Surrogate-model predictions

AgMg(110) on TiO2(110) (brookite structure)
functional: ML-estimated r2SCAN+rVV10
remark: this method failed a lab check: a work of adhesion's change between two substrates
work of separation: 1.32 J/m²

ZnAs2(100) on CoAsS(010)
functional: ML-estimated r2SCAN+rVV10
work of separation: 0.97 J/m²

Pnnm PtGe2(110) on Pm-3m ThRh3(100)
functional: ML-estimated r2SCAN+rVV10
work of separation: 4.33 J/m²

Tl(0001)/Zr-terminated orthorhombic perovskite-type SrZrO3(010) interface
functional: ML-estimated r2SCAN+rVV10
remark: this method failed a lab check: a work of adhesion's change between two substrates
work of separation: 0.61 J/m²

ThN(111) on Au(100)
functional: ML-estimated r2SCAN+rVV10
work of separation: 3.69 J/m²

P6/mmm VB2(10-12) on Pm-3m TiTc(110)
functional: ML-estimated r2SCAN+rVV10
work of separation: 4.72 J/m²

XeIF7(001) on TiO2(112) (I41/amd)
functional: ML-estimated r2SCAN+rVV10
work of separation: 0.23 J/m²

I4/mmm Gd2BiO2(001) on Fm-3m K2O(111)
functional: ML-estimated r2SCAN+rVV10
remark: this method failed a lab check: work of separation
work of separation: 2.01 J/m²

Ti(10-10) on Ti2C(100)
functional: ML-estimated r2SCAN+rVV10
work of separation: 3.8 J/m²

Be(0001)/ζ-Fe2N-type V2C(110) interface
functional: ML-estimated r2SCAN+rVV10
remark: this method has passed no lab check, and failed one on pairs that react
work of separation: 3.69 J/m²

RbTbS2(10-14) on LaScO3(111)
functional: ML-estimated r2SCAN+rVV10
work of separation: 1.13 J/m²

Pd20Te7(11-20) on La2BiO2(101)
functional: ML-estimated r2SCAN+rVV10
work of separation: 1.49 J/m²

P4/nmm CuMnAs(001) on Cmcm TiSi2(010)
functional: ML-estimated r2SCAN+rVV10
work of separation: 3.28 J/m²

Ta(111) on YB4(100)
functional: ML-estimated r2SCAN+rVV10
work of separation: 3.31 J/m²

Ir(110) on ZrIr3(111)
functional: ML-estimated r2SCAN+rVV10
work of separation: 5.03 J/m²

P42/mnm CrO2(101) on Pnnm FeAs2(010)
functional: ML-estimated r2SCAN+rVV10
remark: this method failed a lab check: work of separation
work of separation: 1.27 J/m²